VB$_{2}$/GaP(001) contact by ML-r²SCAN with HSE06 band edges (remark: this method failed a lab check) => electron injection barrier 1.1 eV